# Values estimated by a neural network for possibly hypothetical materials (not simulated directly)

Q: What does ML-r²SCAN+rVV10 give for Nb6Cr5Co (Immm)?
A: The spin polarization ratio at the Fermi energy (absolute value) is 35.8 %.

Task: estimate the ML-DFT (r2SCAN) result for Mg<sub>2</sub>ScCoAsRu (R-3m, No. 166).
Answer: spin polarization ratio at the Fermi energy (absolute value) 0.4 %

Q: What does ML-DFT (r2SCAN) give for Sc<sub>3</sub>NiRh (I4/mmm, No. 139)?
A: The spin polarization ratio at the Fermi energy (absolute value) is 7.3 %.

Q: What does ML-DFT (r2SCAN) give for Be<sub>2</sub>Co<sub>3</sub>Al<sub>4</sub> (I4/mmm, No. 139)?
A: The spin polarization ratio at the Fermi energy (absolute value) is 0.9 %.

Q: What does ML-DFT (r2SCAN) give for Ir<sub>6</sub>SGe (P4/mmm, No. 123)?
A: The spin polarization ratio at the Fermi energy (absolute value) is 3.5 %.

Task: estimate the ML-DFT (r2SCAN) result for La18Zn4Co2Pd2Ru (P-62m).
Answer: spin polarization ratio at the Fermi energy (absolute value) 2.6 %

Task: estimate the ML-r²SCAN+rVV10 result for La<sub>5</sub>NiGePb (P2<sub>1</sub>/c, No. 14).
Answer: spin polarization ratio at the Fermi energy (absolute value) 9.1 %

Task: estimate the ML-DFT (r2SCAN) result for Mn<sub>3</sub>Al<sub>2</sub> (I4/mmm, No. 139).
Answer: spin polarization ratio at the Fermi energy (absolute value) 0.1 %

Task: estimate the ML-DFT (r2SCAN) result for Fe<sub>2</sub>Au<sub>2</sub>C (P-3m1, No. 164).
Answer: spin polarization ratio at the Fermi energy (absolute value) 0.9 %

Q: What does ML-DFT (r2SCAN) give for Ni<sub>2</sub>MnLiLa<sub>8</sub> (Cmmm, No. 65)?
A: The spin polarization ratio at the Fermi energy (absolute value) is 0.8 %.

Task: estimate the ML-DFT (r2SCAN) result for ruthenarsenite (RuAs).
Answer: spin polarization ratio at the Fermi energy (absolute value) 2.0 %

Q: What does ML-DFT (r2SCAN) give for Cu<sub>3</sub>MgRh<sub>2</sub>O<sub>6</sub> (C2/m, No. 12)?
A: The spin polarization ratio at the Fermi energy (absolute value) is 68.8 %.

Task: estimate the ML-DFT (r2SCAN) result for U<sub>4</sub>Co<sub>4</sub>AgAl (P4/m, No. 83).
Answer: spin polarization ratio at the Fermi energy (absolute value) 9.9 %

Task: estimate the ML-DFT (r2SCAN) result for Sr<sub>2</sub>Ni<sub>7</sub> (Imma, No. 74).
Answer: spin polarization ratio at the Fermi energy (absolute value) 57.2 %

Task: estimate the ML-DFT (PBEsol) result for Sc<sub>4</sub>ZnFe<sub>5</sub>Ni<sub>8</sub>Ge<sub>6</sub> (C2, No. 5).
Answer: spin polarization ratio at the Fermi energy (absolute value) 7.0 %

Q: What does ML-DFT (r2SCAN) give for Sc6CoPd2 (P-62m)?
A: The spin polarization ratio at the Fermi energy (absolute value) is 15.0 %.